These calculated values have been blurred a little, so none is exact

* rock-salt MgO, missing Mg atom: approximate HSE06 thermodynamic charge transition level (+2/+1) from the valence band 0.2 eV
* wurtzite BeO, nearest-neighbor pair of a missing beryllium atom and lithium on the beryllium site: approximate HSE06 (remark: Li_Be–v_Be(+1) can rearrange into a lower defect; Li_Be–v_Be can rearrange into a lower defect) transition level for +1/0 relative to the VBM 0.06 eV
* β-Ga2O3, Si_Ga-O_i pair: approximate HSE06 thermodynamic charge transition level (+1/-1) from the valence band 2.92 eV
* 4H-SiC, complex of chlorine on the carbon site and phosphorus on the silicon site: approximate HSE06 (+2/+1) level measured from the valence band maximum 2.62 eV
* HfO2 (space group Pca21), F substituting for O: approximate HSE06 transition level above valence band (+1/-1) 5.13 eV
* alpha-quartz SiO2, substitutional zirconium on the silicon sublattice paired with an oxygen vacancy: approximate HSE06 energy of the 0/-1 transition above the valence band top 6.68 eV
* wurtzite GaN (space group P63mc), Be substituting for Ga next to a Ga vacancy: approximate HSE06 (remark: Be_Ga–v_Ga can rearrange into a lower defect) transition level above valence band (-1/-2) 2.16 eV
* zinc-blende ZnSe, V_Zn defect as a nearest neighbour of a vacant Se site: approximate HSE06 +1/0 level relative to the VBM 0.1 eV